Rough figures, taken from calculations and perturbed at random.

Turning to Ca hopping between interstitial positions in magnesia (q = +2) (remark: r2SCAN's barrier changed by -0.37 eV from the smaller supercell to the larger, so it may not be converged in the cell's size; In r2SCAN a form with the displaced host atom further from the guest, or the host further rearranged, lies up to 0.2 eV below the lowest compact form), the approximate HSE06 hybrid DFT migration barrier for 3D percolation amounts to 1.98 eV.
Modelling AlAs on GaAs(001) with Cu incorporated interstitially at the interface (0.78×10¹⁴ per cm²) with approximate r2SCAN meta-GGA, one finds that the energy to transfer the dopant from the GaAs interior to the interface is about -0.2 eV.
Approximate r2SCAN meta-GGA predicts the energy to transfer the dopant from the Si$_{0.5}$Ge$_{0.5}$ interior to the interface for H as an interstitial at the interface of Si0.5Ge0.5 on Si(001) (0.84×10¹⁴ per cm²) (remark: the alloy is an ordered stand-in) to be about -0.16 eV.
For the N$_{\mathrm{O}}$–F$_{\mathrm{O}}$ center in anatase titania, the metastable (2+/3+) defect level below the bottom of the conduction band expected from approximate HSE06 hybrid DFT is about 0.5 eV.
For the N$_{\mathrm{O}}$–F$_{\mathrm{O}}$ center in zircon-type ZrSiO$_{4}$, we find the approximate r2SCAN meta-GGA (0/+) defect level above the top of the valence band to be 1.4 eV.
